compound, space group, method, birefringence at long wavelengths
Cu3ScIr2O6, #6, ML-r²SCAN shifted to the HSE06 gap, 0.31
Ba2SbInS5, Cmc21, ML-r²SCAN+rVV10 shifted to the HSE06 gap, 0.163
Cs3AgTe2O8, #164, ML-r²SCAN shifted to the HSE06 gap, 0.036
CsP2S4, #2, ML-r²SCAN+rVV10 shifted to the HSE06 gap, 0.204
S11H20N2O2, #7, ML-r²SCAN+rVV10 shifted to the HSE06 gap, 0.102
Ra3Nb2VO9, #164, ML-r²SCAN+U shifted to the HSE06 gap, 0.053
Ta2Hg3S8, #55, ML-r²SCAN shifted to the HSE06 gap, 0.212
AgCd2AlS4, #121, ML-r²SCAN shifted to the HSE06 gap, 0.0218
Ba7MgTa32O88, #149, ML-r²SCAN shifted to the HSE06 gap, 0.052
Sc2MnO5, #33, ML-r²SCAN+U shifted to the HSE06 gap, 0.089
K3Tl5Br8, #166, ML-r²SCAN+rVV10 shifted to the HSE06 gap, 0.0052
HfS2Br2, #2, ML-r²SCAN+rVV10 shifted to the HSE06 gap, 0.172
Fr3LaAc2Te6, #12, ML-r²SCAN shifted to the HSE06 gap + SOC, 0.080
Ag2LiBe2F7, P-421m, ML-r²SCAN shifted to the HSE06 gap, 0.0081
Ni(SCP)2, #12, ML-r²SCAN+rVV10 shifted to the HSE06 gap, 0.77
KCa2PuO6, #146, ML-r²SCAN shifted to the HSE06 gap + SOC, 0.029
Rb2TaTeCl5, #107, ML-r²SCAN+rVV10 shifted to the HSE06 gap, 0.220
SrCaEuCl7, #51, ML-r²SCAN+rVV10 shifted to the HSE06 gap, 0.095
KNa2InBr4, P-1, ML-r²SCAN+rVV10 shifted to the HSE06 gap, 0.0258
TiFeTeO6, P21, ML-r²SCAN+U shifted to the HSE06 gap, 0.135
β-hafnium nitride iodide, -, ML-r²SCAN+rVV10 shifted to the HSE06 gap, 0.068
Sc2TiNi4Sb4, #121, ML-r²SCAN shifted to the HSE06 gap, 0.036
CaMnNa2Cl6, #148, ML-r²SCAN+U+rVV10 shifted to the HSE06 gap, 0.0071
Na2LiCa2F7, P-421m, ML-r²SCAN shifted to the HSE06 gap, 0.0039
BeSb2F12, #1, ML-r²SCAN+rVV10 shifted to the HSE06 gap, 0.0099
Rb2KNaO2, #72, ML-r²SCAN shifted to the HSE06 gap, 0.0225
AlSnSbO6, #163, ML-r²SCAN shifted to the HSE06 gap, 0.033
LaCuF6, #148, ML-r²SCAN shifted to the HSE06 gap, 0.0143
Rb3NbF8, #186, ML-r²SCAN shifted to the HSE06 gap, 0.0103
Pb3(Se2O7)2, #14, ML-r²SCAN shifted to the HSE06 gap, 0.039
HfSnTe4, #36, ML-r²SCAN+rVV10 shifted to the HSE06 gap, 0.47
LiCeAgS3, #11, ML-r²SCAN shifted to the HSE06 gap, 0.266